| Formula | Symmetry | System | Theory | Remark | Result |
|---|---|---|---|---|---|
| glassy (In2O3)0.667(PbO)0.333 | - | - | ML-r²SCAN+rVV10 | a learned potential made the glass | per-atom formation energy -1.7 eV atom⁻¹ |
| Ho2FeAl8 | P4/mmm, No. 123 | (101) slab | ML-DFT (r2SCAN) | - | WF 3.8 eV |
| Ca3Al8Sn2Pt3 | P1, No. 1 | - | ML-DFT (r2SCAN) | - | estimated VBM–CBM gap 0.0 eV |
| glassy C60Si40 (density 3.219 g/cm³) | - | - | ML-r²SCAN+rVV10 | a learned potential made the glass | modulus of elasticity 378 GPa |
| Ga4HfO8 | C2/m | - | ML-r²SCAN+rVV10 | - | estimated VBM–CBM gap 3.6 eV |
| Na2ZnSnSe4 | Pm | - | ML-r²SCAN+rVV10 | - | free-carrier plasma frequency 0.7 eV |
| Mg3InN3 | P42/nmc, No. 137 | interstitial In, growth conditions most conducive to defect formation | ML-r²SCAN with HSE06 band edges | further charges may be stable | defect formation energy E^f for a mid-gap Fermi level 3.0 eV |
| Zr3VB2Pt2 | P4mm, No. 99 | (111) slab | ML-DFT (PBEsol) | - | γ_surf 2.2 J/m^2 |
| double-layer Ta2Te3 | - | - | ML-r²SCAN+rVV10 | this method failed a lab check | work of adhesion 0.35 J/m^2 |
| LiCdB18As3P16 | Cm | Si on P's site, in the growth that favours it most | ML-r²SCAN with HSE06 band edges | further charges may be stable | defect formation energy E^f for a mid-gap Fermi level 0.6 eV |
| ordered ZnTe0.5S0.5 | P3m1, No. 156 | - | ML-r²SCAN and r²SCAN+rVV10 | - | ε_inf 6.7 |
| Ba3SeS6 | Aea2, No. 41 | - | ML-r²SCAN+rVV10 | - | bulk elastic modulus 34 GPa |